Machine-learning estimates, not calculations

surrogate HSE06 run on cassiterite (stannic oxide), complex formed by aluminum at the tin position and strontium at the tin position (Al(Sn)–Sr(Sn)) finished: binding energy (positive if they attract) (Al_Sn(-1) + Sr_Sn(-2) → Al_Sn–Sr_Sn(-3)) = -0.58 eV
ML-predicted HSE06 run on monoclinic zirconium oxide, complex formed by barium at the zirconium position and an interstitial hydrogen atom (Ba(Zr)–H(i)) finished: binding energy (positive if they attract) (Fermi level at mid-gap) = 0.71 eV
ML-HSE06 run on molybdenite (molybdenum(IV) sulfide) (P6_3/mmc), complex formed by selenium at the sulfur position and tin at the molybdenum position (Se(S)–Sn(Mo)) finished: binding energy (positive if they attract) (Fermi level at the valence band's top) = -0.07 eV
ML-HSE06 run on SiGe (F-43m), Cd migration by the interstitial mechanism, ordered zinc-blende, charge 0 finished: migration barrier = 1.11 eV
estimated r2SCAN run on Cu (Fm-3m), B migration by the vacancy mechanism, fcc, on Cu's site, paired with a vacancy of Cu finished: migration barrier = 0.87 eV
ML-estimated HSE06 run on monoclinic hafnium dioxide, complex formed by phosphorus at the oxygen position and a hafnium vacancy defect (P(O)–Vac(Hf)) finished: binding energy (positive if they attract) (P_O(+3) + v_Hf(0) → P_O–v_Hf(+3)) = 8.68 eV
ML-estimated r2SCAN run on zinc blende gallium(III) phosphide, migration of the Mn(Ga)–Vac(Ga) pair, 1+ charge state finished: migration barrier = 2.32 eV
ML-r2SCAN run on cuprite dicopper oxide, antimony hopping between interstitial positions, 1+ charge state finished: migration barrier = 0.5 eV
ML-predicted r2SCAN run on LaAlO3 (R-3c), Cl migration by the interstitial mechanism, rhombohedral, charge +3 finished: migration barrier = 2.15 eV
estimated HSE06 run on wurtzite AlN (P63mc), Nb on Al's site next to Ta on Al's site (remark: shallow levels aren't counted) finished: transition level below conduction band (+1/0) = 1.44 eV
ML-HSE06 run on α-quartz germanium oxide, complex formed by hafnium at the germanium position and an interstitial chlorine atom (Hf(Ge)–Cl(i)) (remark: shallow levels aren't counted) finished: transition level above valence band (+1/0) = 3.33 eV
surrogate HSE06 run on quartz (silicon dioxide) (P3_221), complex formed by potassium at the silicon position and sulfur at the oxygen position (K(Si)–S(O)) (remark: shallow levels aren't counted) finished: transition level above valence band (+2/+1) = 2.12 eV
ML-predicted HSE06 run on ordered ferroelectric Hf0.5Zr0.5O2, iron hopping between interstitial positions, neutral charge state finished: migration barrier = 1.56 eV
ML-estimated HSE06 run on diamond cubic Si (Fd-3m), Ag on Si's site next to interstitial Fe finished: binding energy (positive if they attract) (Ag_Si(-1) + Fe_i(0) → Ag_Si–Fe_i(-1)) = 1.15 eV
ML-predicted HSE06 run on theta-aluminium oxide, complex formed by tin at the aluminum position and an aluminum vacancy defect (Sn(Al)–Vac(Al)) (remark: shallow levels aren't counted) finished: transition level above valence band (0/-1) = 1.38 eV
ML-estimated HSE06 run on beta-gallia (C2/m), complex formed by tungsten at the gallium position and zirconium at the gallium position (W(Ga)–Zr(Ga)) finished: binding energy (positive if they attract) (W_Ga(+1) + Zr_Ga(+1) → W_Ga–Zr_Ga(+2)) = -0.3 eV